Surrogate-model predictions (not first-principles results).

Y4Ir3Al (P4/mmm) was studied in ML-r2SCAN, where its interband ε2 (1.5 eV) equals 16.
tetragonal Al₃Si₆P₁₁ (No. 100) was studied in ML-r2SCAN, where its largest longitudinal d equals 1 pC/N.
Within ML-r²SCAN+rVV10 with HSE06 band edges, WB₂ (101̄2) on a Bi₂OS₂ (001) substrate (remark: this method failed a lab check) is found to have a hole barrier of 1.2 eV.
cubic Ta₆GeS (No. 200) was studied in ML-r2SCAN, where its states at Fermi level equals 0.43 per eV per atom.
Within ML-r2SCAN, SrCaZn (Imm2) is found to have a resistivity times mean free path of 18 ×10⁻¹⁶ Ω m².
tetragonal Rh₅Ru (No. 123) was studied in ML-r2SCAN, where its states at Fermi level equals 1.1 per eV per atom.
Cu (111) on top of RuB₂ (110) was studied in ML-r²SCAN+rVV10 (remark: this method failed a lab check), where its work of adhesion (at most twice the metal's surface energy) equals 3.6 J/m².
orthorhombic Sc₆MgCu₂ (No. 71) was studied in ML-r2SCAN, where its cohesive energy equals 3.8 eV/atom.